Machine-learning estimates, not calculations

Crystal, Symmetry, System, Functional, Remark, Result
Si, -, Ga at a substitutional site adjacent to vanadium in an interstitial position, ML-hybrid DFT (HSE06), -, binding energy (positive if they attract) (Fermi level at the conduction band's bottom) 0.5 eV
zinc-blende ZnS, -, Ca_Zn-Cr_i pair, ML-predicted HSE06, shallow levels aren't counted, position of the 0/-1 level above the VBM 3.25 eV
bixbyite In2O3, Ia-3, nearest-neighbour configuration of the Ca-on-In substitution and the La-on-In substitution, ML-predicted HSE06, -, binding energy with the Fermi level at mid-gap 0.04 eV
β-Ga2O3, -, 1NN complex of one Si atom in place of a host Ga atom with Hf at a site normally held by Ga, surrogate HSE06, -, binding energy (positive if they attract) (between neutral defects) -0.28 eV
Cu2O, -, "interstitial Sn in charge state +4, cuprite", surrogate r2SCAN, -, migration enthalpy 1.12 eV
bulk 2H-WS2, -, nearest-neighbor pair of a Li_i interstitial and a missing tungsten atom, surrogate HSE06, shallow levels aren't counted, thermodynamic 0/-1 level above the valence band 0.24 eV
zinc-blende AlAs, -, 1NN complex of H at an interstitial site with La at a site normally held by Al, ML-predicted HSE06, -, binding energy of the pair in charge state +1 0.42 eV
zircon-type ZrSiO4, -, As_Si-P_Zr complex, estimated HSE06, -, "binding energy, neutral complex from neutral partners 2.47 eV"
wurtzite ZnO, -, F_O substitution next to phosphorus on the oxygen site, surrogate HSE06, -, pair binding energy at total charge +2 -0.26 eV
GaSb, F-43m, "vacancy-mediated Mn_Ga (V_Ga partner) [0], zinc-blende", ML-predicted r2SCAN, -, rate-limiting migration barrier 1.33 eV
bixbyite Sc2O3, -, nearest-neighbour configuration of one Ag atom in place of a host Sc atom and Mg occupying one Sc site, ML-HSE06, -, pair binding energy at total charge +1 0.74 eV
bulk hexagonal BN, -, In at a B site next to a V_B vacancy, ML-estimated HSE06, -, Fermi-level-dependent binding energy at mid-gap 2.45 eV